Surrogate-model predictions

zircon-type hafnium(IV) silicate, interstitial nitrogen atom next to magnesium at the silicon position
functional: surrogate HSE06
binding energy of the complex (Mg_Si²⁻ + N_i²⁺ → (Mg_Si-N_i)⁰, positive means attraction): 2.8 eV

beta-gallium sesquioxide in C2/m, No. 12, interstitial chromium atom next to magnesium at the gallium position
functional: ML-HSE06
remark: shallow levels aren't counted
(2+/+) level relative to the valence band maximum: 1.83 eV

monoclinic ZrO2 in P21/c, Sc on Zr's site next to a vacancy of Zr
functional: ML-HSE06
remark: shallow levels aren't counted
(3−/5−) level relative to the valence band maximum: 2.26 eV

zircon (ZrSiO4), tungsten at the zirconium position next to selenium at the oxygen position
functional: ML-predicted HSE06
binding energy of the complex (Se_O⁰ + W_Zr²⁺ → (Se_O-W_Zr)²⁺, positive means attraction): 0.48 eV

rock-salt titanium(IV) carbide, titanium-vacancy-assisted migration of titanium-site gallium
functional: ML-r2SCAN
migration barrier: 5.17 eV

quartz (silicon(IV) oxide) in P3221, No. 154, interstitial carbon atom next to a vacant oxygen site
functional: estimated HSE06
binding energy of the complex (Vac_O⁰ + C_i²⁻ → (Vac_O-C_i)²⁻, positive means attraction): 1.44 eV

rhombohedral perovskite lanthanum aluminium oxide, lanthanum self-interstitial next to an interstitial hydrogen atom
functional: ML-estimated HSE06
remark: shallow levels aren't counted
(4+/2+) level relative to the valence band maximum: 3.42 eV

gallium mononitride, interstitial vanadium atom next to phosphorus at the nitrogen position
functional: estimated HSE06
binding energy of the complex (neutral defects, positive means attraction): 0.41 eV

hafnium zirconate in Pc, No. 7, magnesium at the hafnium position next to silver at the hafnium position, ordered alloy phase
functional: ML-HSE06
binding energy of the complex (Ag_Hf⁻ + Mg_Hf⁰ → (Ag_Hf-Mg_Hf)⁻, positive means attraction): 1.31 eV

monoclinic HfO2 in P21/c, Al on Hf's site next to Te on O's site
functional: ML-predicted HSE06
binding energy of the complex (neutral defects, positive means attraction): 3.03 eV

zinc monoxide, niobium at the zinc position next to magnesium at the zinc position
functional: estimated HSE06
remark: shallow levels aren't counted
(3+/2+) level relative to the valence band maximum: 1.51 eV

bixbyite In2O3 in Ia-3, Mo on In's site next to interstitial Co
functional: ML-HSE06
remark: shallow levels aren't counted
(3+/2+) level's depth below the conduction band minimum: 0.79 eV

rutile germanium(IV) oxide, interstitial nitrogen atom next to titanium at the germanium position
functional: ML-predicted HSE06
binding energy of the complex (Fermi level in the middle of the gap, positive means attraction): 0.31 eV

indium gallium zinc oxide in P2/m, No. 10, rhenium at the zinc position next to manganese at the gallium position, ordered alloy phase
functional: ML-estimated HSE06
remark: shallow levels aren't counted
(5+/4+) level relative to the valence band maximum: 0.29 eV

4H-SiC in P63mc, Ga on C's site next to Ge on Si's site
functional: ML-HSE06
remark: shallow levels aren't counted
(0/−) level relative to the valence band maximum: 1.29 eV

magnesium monoxide, zirconium at the magnesium position next to boron at the magnesium position
functional: ML-HSE06
binding energy of the complex (Fermi level in the middle of the gap, positive means attraction): 0.01 eV

cubic scandium sesquioxide in Ia-3, No. 206, interstitial cobalt atom next to an interstitial cobalt atom
functional: ML-HSE06
binding energy of the complex (Fermi level in the middle of the gap, positive means attraction): 0.05 eV

c-boron nitride, sulfur at the nitrogen position next to lanthanum at the boron position
functional: ML-estimated HSE06
remark: shallow levels aren't counted
(+/0) level's depth below the conduction band minimum: 0.25 eV

tetragonal rutile tin(IV) oxide, vacant tin site next to magnesium at the tin position
functional: ML-predicted HSE06
binding energy of the complex (Mg_Sn²⁻ + Vac_Sn⁻ → (Mg_Sn-Vac_Sn)³⁻, positive means attraction): 0.13 eV

CuAu-I ordered InGaAs2, interstitial nickel atom next to yttrium at the indium position, ordered alloy phase
functional: ML-estimated HSE06
binding energy of the complex (Fermi level at the conduction band minimum, positive means attraction): 0.15 eV

zinc monoselenide, diffusion of interstitial silicon, doubly negative
functional: surrogate r2SCAN
migration barrier: 0.95 eV

α-aluminum(III) oxide in R-3c, No. 167, lithium at the aluminum position next to chlorine at the oxygen position
functional: estimated HSE06
remark: shallow levels aren't counted
(0/−) level relative to the valence band maximum: 1.36 eV

zinc-blende ZnS, diffusion of interstitial arsenic, singly positive
functional: ML-r2SCAN
migration barrier: 0.74 eV

zinc telluride, diffusion of interstitial niobium, doubly positive
functional: surrogate r2SCAN
migration barrier: 1.53 eV

tetragonal strontium titanium trioxide in I4/mcm, No. 140, sodium at the titanium position next to lutetium at the strontium position
functional: surrogate HSE06
binding energy of the complex (Fermi level at the host's own trapped hole's level, positive means attraction): 0.17 eV

GaP in F-43m, W migration by the interstitial mechanism, zinc-blende, charge +1
functional: ML-r2SCAN
migration barrier: 1.2 eV

wurtzite AlN in P63mc, Na on Al's site next to interstitial C
functional: ML-estimated HSE06
binding energy of the complex (Na_Al²⁻ + C_i⁺ → (Na_Al-C_i)⁻, positive means attraction): 1.98 eV

elemental silicon, platinum at a substitutional site next to germanium at a substitutional site
functional: ML-HSE06
remark: shallow levels aren't counted
(0/−) level relative to the valence band maximum: 0.93 eV

gallium monoarsenide, diffusion of interstitial iron, doubly positive
functional: ML-r2SCAN
migration barrier: 0.59 eV

germanium, diffusion of interstitial gallium, singly negative
functional: ML-r2SCAN
migration barrier: 0.82 eV

C in Fd-3m, vacancy of C next to interstitial N
functional: ML-predicted HSE06
binding energy of the complex (Vac_C⁰ + N_i⁺ → (Vac_C-N_i)⁺, positive means attraction): 6.43 eV

Si2N2O in Cmc21, C migration by the interstitial mechanism, orthorhombic, charge +4
functional: ML-estimated r2SCAN
migration barrier: 1.75 eV